Surrogate-model predictions

hexagonal GaN(101̄0) covered by tetragonal CrO₂(101) by ML-estimated r2SCAN+rVV10 (remark: this method failed a lab check: work of separation) => W_sep 1.6 J m⁻²